# A fitted model's guesses for possibly hypothetical materials

Zr3AuC (Cmcm) by ML-DFT-r2SCAN => rigidity modulus 71 GPa
Sc2Ir12Ge7 (P-6) by ML-DFT-r2SCAN => formation energy -0.43 eV atom⁻¹
Bi13.6Zr11.2Nb9.2O65.9 glass by ML-r²SCAN with HSE06's shift (remark: a learned potential made the glass; this method failed a lab check) => estimated Tauc gap 3.78 eV
Ag6 Hg4 Li2 S16 Si3 Sn1 (#2), temperature: 300 by ML-r²SCAN+rVV10 => κL (avg., isotopically pure, 300 K, r2SCAN-BTE) 0.304 W/m·K
AsSbTe glass (atomic ratio As:Sb:Te = 34:22:44) by ML-DFT-r2SCAN (remark: a learned potential made the glass) => static relative permittivity 34.0
Bi1 Ca1 Sn1 (#62) by ML-r²SCAN+rVV10 => incompressibility 39.1 GPa
Al3 Na3 Sb4 (#206) by ML-r²SCAN+rVV10 => rigidity modulus 17.6 GPa
Ga1 H1 Li2 O8 P2(101) surface (#4) by ML-DFT-r2SCAN => ionization potential (IP) 7.21 eV